Surrogate-model predictions

1. Si-I, Ni at an interstitial site complexed with Co at an interstitial site: ML-hybrid DFT (HSE06) (remark: shallow levels aren't counted) charge-state transition level (0/+) referenced to the VBM 1.02 eV
2. zircon (ZrSiO₄), Si monovacancy complexed with Mg incorporated on the Si sublattice: surrogate hybrid DFT (HSE06) association energy (positive = bound) for (Mg(Si)-V(Si))[0] formed from Mg(Si)[0] + V(Si)[0] 1.81 eV
3. alpha-Al₂O₃ (space group No. 167), Ni at an interstitial site complexed with Mn at an interstitial site: ML-hybrid DFT (HSE06) (remark: shallow levels aren't counted) charge-state transition level (3+/4+) referenced to the VBM 2.08 eV
4. alpha-quartz SiO₂, Cd incorporated on the Si sublattice complexed with C incorporated on the O sublattice: ML-predicted hybrid DFT (HSE06) (remark: shallow levels aren't counted) charge-state transition level (2-/-) referenced to the VBM 5.63 eV
5. monoclinic HfO₂, vanadium at an interstitial site complexed with Re incorporated on the Hf sublattice: estimated hybrid DFT (HSE06) (remark: shallow levels aren't counted) charge-state transition level (3+/4+) referenced to the VBM 2.2 eV
6. 4H-SiC, Ni hopping between interstitial positions, +1 charge state: estimated DFT (r2SCAN) migration barrier 1.61 eV
7. beta-Ga₂O₃, Ga interstitial complexed with Ag incorporated on the Ga sublattice: ML-hybrid DFT (HSE06) association energy (positive = bound) for neutral defects 7.08 eV
8. m-ZrO₂, Re incorporated on the Zr sublattice complexed with Lu incorporated on the Zr sublattice: estimated hybrid DFT (HSE06) association energy (positive = bound) for Fermi energy at the conduction band edge -0.32 eV
9. wurtzite AlN (space group P63mc), Mn on Al's site next to interstitial N: ML-estimated hybrid DFT (HSE06) (remark: shallow levels aren't counted) charge-state transition level (2-/-) referenced to the VBM 3.85 eV
10. wurtzite GaN, N interstitial complexed with a Ga monovacancy: ML-hybrid DFT (HSE06) association energy (positive = bound) for Fermi energy at the valence band edge 3.54 eV
11. HfZrO₄ (space group No. 7), P incorporated on the O sublattice complexed with Ga incorporated on the Hf sublattice, an ordered alloy: ML-hybrid DFT (HSE06) association energy (positive = bound) for (Ga(Hf)-P(O))[4+] formed from Ga(Hf)[-] + P(O)[5+] 2.97 eV
12. h-BN (space group No. 194), Li at an interstitial site complexed with a N monovacancy: surrogate hybrid DFT (HSE06) association energy (positive = bound) for neutral defects 3.8 eV
13. hexagonal La₂O₃ (space group No. 164), Li at an interstitial site complexed with Lu incorporated on the La sublattice: surrogate hybrid DFT (HSE06) association energy (positive = bound) for (Lu(La)-Liᵢ)[0] formed from Lu(La)[0] + Liᵢ[0] 0.23 eV
14. diamond (C), F at an interstitial site complexed with a substitutional S impurity: estimated hybrid DFT (HSE06) association energy (positive = bound) for neutral defects 5.6 eV
15. cubic In₂O₃, N incorporated on the O sublattice complexed with Ca incorporated on the In sublattice: ML-predicted hybrid DFT (HSE06) (remark: shallow levels aren't counted) charge-state transition level (2+/3+) under the CBM 1.37 eV
16. anatase TiO₂, V(Ti)-mediated Sb(Ti) diffusion, -3 charge state: ML-DFT (r2SCAN) migration barrier 2.72 eV